{"formula": "film of Os(0001) on monazite-structured LaPO4(001)", "xc": "ML-r²SCAN+rVV10 with HSE06 band edges", "electron Schottky barrier [eV]": 3.53}
{"formula": "(0001)-oriented CaTiAu2Ga2 surface", "sg": "#187", "xc": "ML-r2SCAN", "surface energy γ [J m-2]": 1.04}